Cr4O3(AsO4)2 [P-1, no. 2], (01-1) surface, from the bulk band edges | ML-r2SCAN | ionization energy 5.96 eV